# Properties predicted by machine learning (not first-principles results)

[ML-r²SCAN] Hf₈Mn₂B₃Ru₇ in No. 2: Fermi-level density of states = 0.296 per eV per atom
[ML-r²SCAN] La₅Co₂Al₃ in No. 63: Fermi-level density of states = 0.82 per eV per atom
[ML-PBEsol] BaLa₅GaTiO₂ in No. 123: Fermi-level density of states = 0.85 per eV per atom
[ML-r²SCAN] Hf₂₆Ta₂Mo₄Cu₁₉N₁₃ in No. 123: Fermi-level density of states = 0.378 per eV per atom